Estimated by a model fitted to DFT

Q: What does ML-predicted r2SCAN+rVV10 give for Mo(110) on SiC(11−20) (4H structure) (remark: this method failed its lab check)?
A: The work of separation is 4.11 J/m².

Task: estimate the ML-predicted r2SCAN+rVV10 result for a tetragonal TaMoN (001)/tetragonal ZnGa₂Te₄ (100) junction (remark: this method failed a lab check: work of separation).
Answer: work of separation 0.69 J/m²

Task: estimate the ML-predicted r2SCAN+rVV10 result for a hexagonal YSi₂ (112̄0)/hexagonal Mg (0001) junction.
Answer: work of separation 1.26 J/m²

Q: What does ML-predicted r2SCAN+rVV10 give for a hexagonal YGa₂ (101̄1)/tetragonal TaMoN (001) junction?
A: The work of separation is 1.46 J/m².

Task: estimate the ML-predicted r2SCAN+rVV10 result for P63/mmc Co(10-10) on Im-3m Na(111).
Answer: work of separation 1.61 J/m²

Q: What does ML-predicted r2SCAN+rVV10 give for CuPd (110) deposited on TiN (110) (remark: this method has passed no lab check, and failed one on pairs that react)?
A: The work of separation is 3.28 J/m².

Task: estimate the ML-predicted r2SCAN+rVV10 result for V (110) deposited on NbN (001) (remark: this method has passed no lab check, and failed one on pairs that react).
Answer: work of separation 3.7 J/m²

Q: What does ML-predicted r2SCAN+rVV10 give for an orthorhombic CaZrO₃ (100)/cubic BaSnO₃ (110) junction?
A: The work of separation is 3.07 J/m².

Task: estimate the ML-predicted r2SCAN+rVV10 result for Be (0001) deposited on Si₂N₂O (110) (remark: this method failed its lab check).
Answer: work of separation 1.62 J/m²

Task: estimate the ML-predicted r2SCAN+rVV10 result for a cubic LiGa (100)/hexagonal ScB₂ (101̄1) junction.
Answer: work of separation 2.2 J/m²

Task: estimate the ML-predicted r2SCAN+rVV10 result for an orthorhombic ZrPtGe (100)/orthorhombic NdScO₃ (101) junction (remark: this method failed a lab check: work of separation).
Answer: work of separation 2.43 J/m²

Q: What does ML-predicted r2SCAN+rVV10 give for a tetragonal Ta₂Se (001)/monoclinic Y₂Si₂O₇ (110) junction (remark: this method failed a lab check: work of separation)?
A: The work of separation is 0.43 J/m².